# Estimates from a network trained on simulations for known or invented materials

[ML-r²SCAN+rVV10 and r²SCAN] HgIn₂Se₂Te₂ (space group C2): strongest infrared line's intensity = 249 km/mol